Machine-learning estimates for known or invented materials

We ran ML-HSEsol on Y2CaTe2Se2 (P2/m) and found that its ε∞ is 6.4.

We ran ML-DFT (r2SCAN) on Au8Er(301) (I4/mmm) and found that its work function is 4.7 eV.

We ran ML-DFT (r2SCAN) on ordered CdTe0.8S0.2 (Imm2) and found that its r2SCAN-calculated ε_inf is 7.2.

When amorphous Si90Y7Ti3 oxide is calculated with ML-DFT (r2SCAN) (remark: a learned potential made the glass), the predicted energy gap including band tails is 4.2 eV.

When V2MnTe2O10 (P-1) is calculated with ML-DFT (r2SCAN), the bulk modulus K is 61 GPa.

When 1L MoSSe (S side down) supported on Zr(0001) is calculated with ML-r2SCAN+rVV10 with HSE06 band edges (remark: this method failed a lab check), the Schottky barrier to the conduction band is 0.7 eV.

We ran ML-DFT (r2SCAN) on molybdenum in ruthenium at 700 K and found that its free energy of solute segregation to grain boundaries is -0.2 eV.

When ordered Ga0.2Al0.8Sb(010) (Imm2) is calculated with an ML model of the study of adsorption in HSE06+D4 (starting from r2SCAN's structures), the CO adsorption energy (HSE06+D4) is -0.6 eV.

When Na3Li3BeS4 (P63mc) (at 300 K) is calculated with ML-DFT (r2SCAN), the κ_lat without phonon-isotope scattering is 1.9 W m⁻¹ K⁻¹.

We ran ML-DFT (r2SCAN) on the Ir2P–β-Ga2O3(100) interface and found that its specific interfacial energy is 1.5 J m⁻².

We ran ML-DFT (r2SCAN) on In2CuZr (Cmcm) and found that its formation energy from the elements is -0.2 eV/atom.

We ran ML-DD-RSH-CAM on a lithium-for-zinc substitution in ZnO (P63mc) (remark: further charges may be stable) and found that its trap level Et − Ev (0/−) is 1.3 eV.

We ran ML-DFT (r2SCAN) on the interchange of one Cu atom and one Cr atom in CrCu2Tl2Se4 (C2/m) (charge: 0) and found that its energy cost of swapping two nearby atoms is 0.9 eV.

When MoNiCr3O9 (Pmma) is calculated with ML-r2SCAN+U, the predicted band-gap energy is 0.2 eV.

We ran ML-r2SCAN+rVV10 on two-layer WAg2Te4 (remark: this method failed a lab check) and found that its interfacial work of separation is 0.32 J m⁻².

We ran an ML model of the study of adsorption in HSE06 (starting from r2SCAN's structures) on ScNaTe2(10-10) (P63/mmc) and found that its HSE06 ΔE_ads(O) is 0.3 eV.